Machine-learning estimates, not calculations

We ran ML-estimated r2SCAN+rVV10 on TiSb2(110) grown on Al4CO4(010) (remark: this method failed a lab check: work of separation) and found that its work of separation W_sep is 0.93 J m-2.

We ran ML-estimated r2SCAN+rVV10 on Hf(0001) grown on SrSnO3(001) (remark: this method failed a lab check: work of separation) and found that its work of separation W_sep is 4.61 J m-2.

When Fe(110) on La2SiO5(100) (X1 oxyorthosilicate structure) is calculated with ML-estimated r2SCAN+rVV10 (remark: this method failed a lab check: a work of adhesion's change between two substrates), the work of separation W_sep is 1.2 J m-2.

We ran ML-estimated r2SCAN+rVV10 on YGe3(010) grown on Cr3C2(001) and found that its work of separation W_sep is 4 J m-2.

When RbTbSe2(10-14) grown on Ag2GeO3(011) is calculated with ML-estimated r2SCAN+rVV10, the work of separation W_sep is 1.2 J m-2.

We ran ML-estimated r2SCAN+rVV10 on Al3Sc(111) on Ga-ended Ti2GaC(0001) (211 MAX structure) (remark: this method has passed no lab check, and failed one on pairs that react) and found that its work of separation W_sep is 2.47 J m-2.

We ran ML-estimated r2SCAN+rVV10 on ThRh3(110) grown on Ti3Al(0001) and found that its work of separation W_sep is 5.18 J m-2.

When Pm-3m SrHg(100) on Fd-3m SrPd2(100) is calculated with ML-estimated r2SCAN+rVV10, the work of separation W_sep is 2.01 J m-2.

When AgIn5Se8(001) grown on RbGeI3(100) is calculated with ML-estimated r2SCAN+rVV10, the work of separation W_sep is 0.25 J m-2.

When Ir4Si5(001) grown on 1T'-MoTe2(001) is calculated with ML-estimated r2SCAN+rVV10, the work of separation W_sep is 1.32 J m-2.

When Ir3Ge7(110) grown on VB(111) is calculated with ML-estimated r2SCAN+rVV10, the work of separation W_sep is 3.14 J m-2.

We ran ML-estimated r2SCAN+rVV10 on P63/mmc NbSe2(0001) on P6/mmm ThNi2(0001) and found that its work of separation W_sep is 2.34 J m-2.

We ran ML-estimated r2SCAN+rVV10 on Ti-terminated Ti2SnC(0001) with a Ca(001) overlayer (remark: this method has passed no lab check, and failed one on pairs that react) and found that its work of separation W_sep is 1.98 J m-2.

When β-W(100) grown on ZrGe(010) is calculated with ML-estimated r2SCAN+rVV10, the work of separation W_sep is 4.3 J m-2.

When MgB2(0001) grown on YVO4(100) is calculated with ML-estimated r2SCAN+rVV10 (remark: this method failed a lab check: work of separation), the work of separation W_sep is 0.89 J m-2.

When R-3m Y2C(0001) on P63mc GaN(0001)A is calculated with ML-estimated r2SCAN+rVV10 (remark: this method failed a lab check: work of separation), the work of separation W_sep is 3.73 J m-2.